# A fitted model's guesses for possibly hypothetical materials (not simulated directly)

## monoclinic BaCsK5O20Si8 in Pm
ML-r²SCAN results
r2SCAN-BTE orientationally averaged lattice thermal conductivity at 300 K in the isotopically pure limit: 0.82 W/(m K)

## orthorhombic O5P2 in Pnma, temp. 300 K
ML-r2SCAN+rVV10 results
lattice thermal conductivity κ_l in the absence of isotopic disorder: 8.6 W/(m K)

## tetragonal Cs7Na4RbSe16Ta4 in P4/mmm
ML-r2SCAN+rVV10 results
r2SCAN-BTE orientationally averaged lattice thermal conductivity at 300 K in the isotopically pure limit: 0.321 W/(m K)

## monoclinic Ag3Mg2O6Ta in C2/m, temperature: 300
ML-r²SCAN results
r2SCAN-BTE orientationally averaged lattice thermal conductivity at 300 K in the isotopically pure limit: 11.6 W/(m K)

## Mg4Be2Ga3Ge3N3 in P21/m
ML-r2SCAN+rVV10 results
r2SCAN-BTE orientationally averaged lattice thermal conductivity at 300 K in the isotopically pure limit: 3.8 W/(m K)

## cubic Ba2MgO6W in Fm-3m, temp. 300 K
ML-r²SCAN results
lattice thermal conductivity κ_l in the absence of isotopic disorder: 7.4 W/(m K)

## hexagonal C9H21O4P in P6_3
ML-r2SCAN+rVV10 results
r2SCAN-BTE orientationally averaged lattice thermal conductivity at 300 K in the isotopically pure limit: 1.41 W/(m K)

## monoclinic Ac3LaTe6 in C2, temperature: 300
ML-r²SCAN results
r2SCAN-BTE orientationally averaged lattice thermal conductivity at 300 K in the isotopically pure limit: 1.46 W/(m K)

## orthorhombic Mg7N6Si in Ibam, temp. 300 K
ML-r²SCAN results
lattice thermal conductivity κ_l in the absence of isotopic disorder: 8.4 W/(m K)

## monoclinic Ac6AsP5 in C2/m
ML-r2SCAN+rVV10 results
r2SCAN-BTE orientationally averaged lattice thermal conductivity at 300 K in the isotopically pure limit: 6.5 W/(m K)

## monoclinic Ag2Al2Li6S7 in C2/m, temp. 300 K
ML-r²SCAN results
lattice thermal conductivity κ_l in the absence of isotopic disorder: 0.92 W/(m K)

## trigonal AgCl8CsGa2 in P-3
ML-r²SCAN results
r2SCAN-BTE orientationally averaged lattice thermal conductivity at 300 K in the isotopically pure limit: 0.35 W/(m K)

## Ba2LaNbO6 in C2/m, at 300 K
ML-r²SCAN results
lattice thermal conductivity κ_l in the absence of isotopic disorder: 1.28 W/(m K)

## cubic OSeZr in P2_13
ML-r²SCAN results
r2SCAN-BTE orientationally averaged lattice thermal conductivity at 300 K in the isotopically pure limit: 8.5 W/(m K)

## orthorhombic BeOsSi in Fdd2, temperature: 300
ML-r²SCAN results
r2SCAN-BTE orientationally averaged lattice thermal conductivity at 300 K in the isotopically pure limit: 25.5 W/(m K)

## tetragonal Ag3NaSe4Ti in I-42d
ML-r²SCAN results
r2SCAN-BTE orientationally averaged lattice thermal conductivity at 300 K in the isotopically pure limit: 0.38 W/(m K)

## orthorhombic MnO6Sr5 in Pca2_1, temp. 300 K
ML-r²SCAN results
lattice thermal conductivity κ_l in the absence of isotopic disorder: 3.4 W/(m K)

## Ga4SnGe2Sb2S3 in P21/m
ML-r2SCAN+rVV10 results
r2SCAN-BTE orientationally averaged lattice thermal conductivity at 300 K in the isotopically pure limit: 6.5 W/(m K)

## monoclinic Ca2O4Si in P2_1/c
ML-r²SCAN results
r2SCAN-BTE orientationally averaged lattice thermal conductivity at 300 K in the isotopically pure limit: 2.73 W/(m K)

## triclinic Al3Cd2LaN12Si4Sr2 in P-1, temp. 300 K
ML-r²SCAN results
lattice thermal conductivity κ_l in the absence of isotopic disorder: 5.9 W/(m K)

## Ca9Ti3SiO17 in P2/m, at 300 K
ML-r²SCAN results
lattice thermal conductivity κ_l in the absence of isotopic disorder: 2.71 W/(m K)

## benitoite-type BaO9Si3Sn
ML-r²SCAN results
r2SCAN-BTE orientationally averaged lattice thermal conductivity at 300 K in the isotopically pure limit: 3.6 W/(m K)

## monoclinic CeK2Te4Y in P2/m, temp. 300 K
ML-r2SCAN+rVV10 results
lattice thermal conductivity κ_l in the absence of isotopic disorder: 2.77 W/(m K)

## triclinic CrCu2O6 in P-1, temp. 300 K
ML-r2SCAN+rVV10 results
lattice thermal conductivity κ_l in the absence of isotopic disorder: 7.7 W/(m K)

## K2BaO2 in P31c, at 300 K
ML-r²SCAN results
lattice thermal conductivity κ_l in the absence of isotopic disorder: 1.91 W/(m K)

## triclinic Ca6GeS12Si2 in P-1
ML-r2SCAN+rVV10 results
r2SCAN-BTE orientationally averaged lattice thermal conductivity at 300 K in the isotopically pure limit: 0.89 W/(m K)

## monoclinic Cd2HgSb4Zn in P2_1, temperature: 300
ML-r²SCAN results
r2SCAN-BTE orientationally averaged lattice thermal conductivity at 300 K in the isotopically pure limit: 0.66 W/(m K)

## monoclinic Ar2CuIrK4Sn9 in Cc, temp. 300 K
ML-r2SCAN+rVV10 results
lattice thermal conductivity κ_l in the absence of isotopic disorder: 0.45 W/(m K)

## orthorhombic Cs2Se2Zn in Ibam, temp. 300 K
ML-r2SCAN+rVV10 results
lattice thermal conductivity κ_l in the absence of isotopic disorder: 0.89 W/(m K)

## orthorhombic O6V2Zn in Fmm2, temp. 300 K
ML-r2SCAN+U results
lattice thermal conductivity κ_l in the absence of isotopic disorder: 1.70 W/(m K)

## triclinic P2S6Ti in P1, temp. 300 K
ML-r2SCAN+rVV10 results
lattice thermal conductivity κ_l in the absence of isotopic disorder: 5.3 W/(m K)

## rhombohedral AlF6Rh in R-3, temp. 300 K
ML-r2SCAN+U results
lattice thermal conductivity κ_l in the absence of isotopic disorder: 20.6 W/(m K)